Approximate values: calculated results with some random noise added.

The table lists the approximate r2SCAN meta-GGA upper limit on E_mig for 3D diffusion for Ptᵢ migration in α-quartz GeO₂ (#152, doubly positive) as 1.5 eV.
Result for Taᵢ migration in rutile SnO₂ (#136, net charge +5) (remark: r2SCAN's barrier changed by -0.42 eV from the smaller supercell to the larger, so it may not be converged in the cell's size; The lowest form's or the saddle's largest moves, in the smaller cell and then in HSE06, add up to over 0.8 Å, so HSE06's value is less sure), approximate r2SCAN meta-GGA level, (0 0 1) in-plane migration barrier (upper bound): about 1.56 eV.
Here the upper limit on E_mig for 3D diffusion for diffusion of nitrogen-site carbon via nitrogen vacancies in β-Si₃N₄ (#176, net charge 0) (remark: In r2SCAN a form with the empty site further from the guest, or the host further rearranged, lies up to 0.4 eV below the lowest compact form; The program warned of excitonic_instability at the lowest form or on the highest hop, so an electronic state may not be the lowest; At the highest saddle the closed shell isn't the lowest electronic state) is given by approximate r2SCAN meta-GGA as about 5.5 eV.
Entry for B migration by the interstitial mechanism in HfO2 (Pca21, polar orthorhombic, charge +3): approximate r2SCAN meta-GGA upper limit on E_mig for 3D diffusion = about 3.03 eV.
Result for diffusion of oxygen-site sulfur via oxygen vacancies in θ-Al₂O₃ (#12, doubly positive), approximate r2SCAN meta-GGA level, upper limit on E_mig for 3D diffusion: 4.18 eV.
The approximate r2SCAN meta-GGA number for the upper limit on E_mig for 3D diffusion of Mnᵢ migration in monoclinic HfO₂ (#14, doubly positive, unpaired electrons: 3) (remark: If the spin changes on the way, to 5 unpaired electrons, the barrier in r2SCAN could be as low as 2.97 eV; If the spin changes on the way, to 5 unpaired electrons, the barrier in HSE06 could be as low as 2.69 eV) is 3.7 eV.
As for W migration by the interstitial mechanism in Ga2O3 (C2/m, β-phase, charge +6) (remark: r2SCAN's barrier changed by +0.30 eV from the smaller supercell to the larger, so it may not be converged in the cell's size; The r2SCAN search in 90 sites also met a path whose top is at only about 1.7 eV), the upper limit on E_mig for 3D diffusion with approximate r2SCAN meta-GGA comes out at about 4.6 eV.
With the approximate r2SCAN meta-GGA functional, the upper limit on E_mig for 3D diffusion for Cᵢ migration in bulk 2H-WS₂ (#194, net charge 0) works out to about 3.0 eV.
We report the approximate r2SCAN meta-GGA upper limit on E_mig for 3D diffusion for Gaᵢ migration in rhombohedral YOF (#166, singly positive) as 2.42 eV.
For Pdᵢ migration in rhombohedral YOF (#166, net charge 0), the approximate r2SCAN meta-GGA upper limit on E_mig for 3D diffusion is 1.92 eV.
Approximate r2SCAN meta-GGA predicts the upper limit on E_mig for 3D diffusion for N migration by the vacancy mechanism in HfSiO4 (I41/amd, zircon-type, on O's site, paired with a vacancy of O, charge +1) (remark: In r2SCAN a form with the empty site further from the guest, or the host further rearranged, lies up to 0.4 eV below the lowest compact form) to be about 3.11 eV.
Turning to Ptᵢ migration in zircon-type ZrSiO₄ (#141, doubly positive), the approximate r2SCAN meta-GGA upper limit on E_mig for 3D diffusion amounts to about 2.71 eV.
In the case of Agᵢ migration in ordered ferroelectric Hf₀.₅Zr₀.₅O₂ (#7, singly positive), the upper limit on E_mig for 3D diffusion from approximate r2SCAN meta-GGA is about 2.3 eV.
For a system consisting of diffusion of oxygen-site chlorine via oxygen vacancies in θ-Al₂O₃ (#12, singly positive) (remark: At the highest saddle the closed shell isn't the lowest electronic state), the approximate r2SCAN meta-GGA (0 0 1) in-plane migration barrier (upper bound) is 5.07 eV.
Entry for Zrᵢ migration in β-Ga₂O₃ (#12, net charge +4) (remark: In r2SCAN a form with the displaced host atom further from the guest, or the host further rearranged, lies up to 0.2 eV below the lowest compact form): approximate r2SCAN meta-GGA upper limit on E_mig for 3D diffusion = 2.0 eV.
In the case of Feᵢ migration in 4H-SiC (#186, doubly positive) (remark: At the highest saddle the closed shell isn't the lowest electronic state; If the spin changes on the way, to 4 unpaired electrons, the barrier in r2SCAN could be as low as 2.48 eV; If the spin changes on the way, to 4 unpaired electrons, the barrier in HSE06 could be as low as 2.27 eV; If the spin changes on the way, to 2 unpaired electrons, the barrier in r2SCAN in the smaller cell could be as low as 2.63 eV), the upper limit on E_mig for 3D diffusion from approximate r2SCAN meta-GGA is 3.8 eV.
